The following values are all machine-learning estimates of the named functional's results, rather than calculations or measurements. Some random noise has been added.

Property: neutral-pair binding energy; system: Si occupying one O site directly beside the P_Sr substitutional defect in tetragonal SrTiO3; ML-predicted HSE06 value: about 3.6 eV.
The ML-predicted HSE06 defect-defect binding energy for the C interstitial immediately neighbouring substitutional As on the Y site in Y2O3 (remark: all defects neutral) is about 4.3 eV.
Next is the nearest-neighbour configuration of Al at a site normally held by In and an empty O lattice site in crystalline InGaZnO4, with Ga and Zn ordered in rows, where ML-predicted HSE06 puts the neutral-state binding energy at about -0.32 eV.
For the nearest-neighbour configuration of the Cl interstitial and the Br_S substitutional defect in bulk 2H-MoS2 (remark: all defects neutral), the pairwise binding energy expected from ML-predicted HSE06 is 0.7 eV.
